Surrogate-model predictions

When the 1NN complex of a single N vacancy with In occupying one Ga site in wurtzite GaN is calculated with estimated HSE06 (remark: shallow levels aren't counted), the transition level above valence band (+1/0) is 2.9 eV.
We ran surrogate HSE06 on the Ta_Hf-Mn_i complex in monoclinic HfO2 (remark: shallow levels aren't counted) and found that its transition level above valence band (-1/-2) is 5.32 eV.